ML-r2SCAN meta-GGA predicts that Ga₂Ir₂Cr (space group Pmma) has an estimated VBM–CBM gap of 0.0 eV.
ML-r2SCAN+U gives LuCu₃O₆H₆Cl₃ (space group P3̄m1) an estimated VBM–CBM gap of 2.2 eV.
ML-r2SCAN meta-GGA predicts that Ti2MnRhIr2Ga2 (space group P-4m2) has an estimated VBM–CBM gap of 0.0 eV.
ML-r2SCAN meta-GGA gives FeIr2Sn4 (space group R-3m) an estimated VBM–CBM gap of 0.0 eV.
ML-r2SCAN meta-GGA predicts that IrRu₂ReSi₆ (space group P2₁) has an estimated VBM–CBM gap of 0.4 eV.
ML-r2SCAN+rVV10 gives Se₉H₁₁NORu (space group P1̄) an estimated VBM–CBM gap of 1.1 eV.
ML-r2SCAN meta-GGA gives CuGa₇Rb₂H₆F₁₆ (space group P1̄) an estimated VBM–CBM gap of 2.1 eV.
ML-r2SCAN meta-GGA predicts that Pt₅Al₃Y₂Ca (space group Cmm2) has an estimated VBM–CBM gap of 0.0 eV.